Learned estimates of DFT results for known or invented materials.

compound	space group	method	predicted E_gap [eV]
TiBa4As4	P4_2/nmc, tetragonal	ML-HSE06	1.22